Predictions of a model fitted to DFT for real and hypothetical materials (not calculations)

ML-r2SCAN+rVV10 run on SbBrF₈ (Pcca, no. 54) finished: electron density of states mass = 3.8 m_e
ML-r2SCAN+rVV10 run on RbBr₆I (P1, no. 1) finished: electron density of states mass = 5.0 m_e
ML-r2SCAN+rVV10 run on Y₂SeS₂ (P-3m1, no. 164) finished: electron density of states mass = 1.48 m_e
ML-r2SCAN meta-GGA run on Sr10CuZn4Mo5O30 (C2/m) finished: electron density of states mass = 4.7 m_e
ML-r2SCAN+rVV10 run on KAgZnS₂ (P2/c, no. 13) finished: electron density of states mass = 0.43 m_e
ML-r2SCAN meta-GGA run on Rb2Hf4O9 (C2/m) finished: electron density of states mass = 0.97 m_e
ML-r2SCAN meta-GGA run on Zr₁₅SiSe₃₂ (P1, no. 1) finished: electron density of states mass = 1.54 m_e
ML-r2SCAN meta-GGA run on KY(SeO₃)₂ (Pnma, no. 62) finished: electron density of states mass = 4.6 m_e